Estimates from a network trained on simulations for known or invented materials (not calculations).

compound & method & remark & static relative permittivity εr \\
\hline
a-SiMgOxNy (Si:Mg = 69:31, O:N = 94:6) & ML-r2SCAN & a learned potential made the glass & 5.96 \\
amorphous Al77B11Si8Ca4 oxide & ML-r2SCAN & a learned potential made the glass & 7.7 \\
amorphous Ti55Zr45 oxynitride with 30% N & ML-r2SCAN & a learned potential made the glass & 31.3 \\
a-Ge26Si52Te22 & ML-r2SCAN & a learned potential made the glass & 17.1 \\